At the ML-r2SCAN meta-GGA level, an orthorhombic Mn5Ba6O16(001) slab (space group #64) shows a VBM depth below vacuum of 4.89 eV. According to ML-r2SCAN meta-GGA, triclinic ScLi4F7 (space group #2) has an ε(0) of 6.7. According to ML-r2SCAN meta-GGA, the Al(Y) alloy at 700 K has a ΔG_seg at grain boundaries of -0.92 eV. According to ML-r²SCAN+rVV10, I4/m Ga2Te5(100) on Fd-3m Sn(110), fit 3 (remark: this method failed a lab check) has a work per unit area to separate the interface into two free surfaces of 0.71 J m⁻². At the ML-r²SCAN+D3 level, Ga31As11Se58 glass (at.%) (remark: a learned potential made the glass) shows a predicted Eg excluding tail states of 1.88 eV. According to ML-r2SCAN meta-GGA, Ta in Al at 500 K has a ΔG_seg at grain boundaries of -0.32 eV. At the ML-r²SCAN+U level, a V_{W}^× center in tetragonal WO2 (tungsten dioxide) (space group #136) (tungsten chemical potential at its upper limit) shows a formation energy of 2.17 eV. At the ML-r²SCAN+rVV10 level, orthorhombic Mn2ZnI6 (space group #33) shows a shear modulus of 8.4 GPa.